Estimates from a network trained on simulations (not first-principles results).

With ML-r2SCAN+rVV10, we obtain for Pd3AuSe8 (space group #12) a ρλ product along the best axis of 16.5 ×10⁻¹⁶ Ω m².
Calculations on Sr3MnNi8 (space group #160) with ML-r2SCAN yield a ρλ product along the best axis of 17.7 ×10⁻¹⁶ Ω m².
With ML-r2SCAN, we obtain for AlZnB4Ru2 (space group #71) a ρλ product along the best axis of 12.5 ×10⁻¹⁶ Ω m².
With ML-r2SCAN, we obtain for IrInCrS3 (space group #11) a ρλ product along the best axis of 54.4 ×10⁻¹⁶ Ω m².
Calculations on Ti3ZnInN (space group #164) with ML-r2SCAN yield a ρλ product along the best axis of 19.4 ×10⁻¹⁶ Ω m².
With ML-r2SCAN, we obtain for La2Rh4AgGe3 (space group #115) a ρλ product along the best axis of 15.4 ×10⁻¹⁶ Ω m².
Calculations on Pd2Si (space group Pmma) with ML-r2SCAN yield a ρλ product along the best axis of 18.2 ×10⁻¹⁶ Ω m².
Calculations on TaNiS3 (space group #40) with ML-r2SCAN+rVV10 yield a ρλ product along the best axis of 21.5 ×10⁻¹⁶ Ω m².
Calculations on EuCuOSe (space group #129) with ML-r2SCAN yield a ρλ product along the best axis of 31.4 ×10⁻¹⁶ Ω m².
Calculations on La8IrPd2 (space group #12) with ML-r2SCAN yield a ρλ product along the best axis of 23.6 ×10⁻¹⁶ Ω m².
Calculations on RhPdSn (space group #6) with ML-r2SCAN yield a ρλ product along the best axis of 11.8 ×10⁻¹⁶ Ω m².
Calculations on Zr5MnZn3Ni4 (space group #44) with ML-r2SCAN yield a ρλ product along the best axis of 13.5 ×10⁻¹⁶ Ω m².
Calculations on HfTi2Fe4Te4 (space group #6) with ML-r2SCAN yield a ρλ product along the best axis of 39.4 ×10⁻¹⁶ Ω m².
With ML-r2SCAN, we obtain for Al2IrGa (space group #11) a ρλ product along the best axis of 12.4 ×10⁻¹⁶ Ω m².
Calculations on TiAu3Mg2 (space group #194) with ML-r2SCAN yield a ρλ product along the best axis of 16.5 ×10⁻¹⁶ Ω m².
With ML-r2SCAN+rVV10, we obtain for Ra2MgSbN (space group P4/mmm) a ρλ product along the best axis of 263 ×10⁻¹⁶ Ω m².
With ML-r2SCAN, we obtain for La2YRh3 (space group #25) a ρλ product along the best axis of 21.2 ×10⁻¹⁶ Ω m².
With ML-r2SCAN+rVV10, we obtain for TeSrSb4 (space group #62) a ρλ product along the best axis of 130 ×10⁻¹⁶ Ω m².
Calculations on MnCr8S16 (space group #164) with ML-r2SCAN+rVV10 yield a ρλ product along the best axis of 52.7 ×10⁻¹⁶ Ω m².
Calculations on WZn3 (space group C2/m) with ML-r2SCAN yield a ρλ product along the best axis of 18.0 ×10⁻¹⁶ Ω m².
Calculations on Sb16IrRu (space group #134) with ML-r2SCAN yield a ρλ product along the best axis of 30.1 ×10⁻¹⁶ Ω m².
With ML-r2SCAN, we obtain for La3Pd2 (space group #127) a ρλ product along the best axis of 18.1 ×10⁻¹⁶ Ω m².
With ML-r2SCAN, we obtain for ordered CoSb0.5As0.5 (space group #51) a ρλ product along the best axis of 13.8 ×10⁻¹⁶ Ω m².
Calculations on Ti8Ni3Rh (space group #123) with ML-r2SCAN yield a ρλ product along the best axis of 10.2 ×10⁻¹⁶ Ω m².